Estimated by a model fitted to DFT

ML-r2SCAN+rVV10 gives Pt$_3$Ge$_2$ (101) [Pnma]/Bi (0001) [R$\bar{3}$m] an ideal work of separation of 0.93 J m⁻².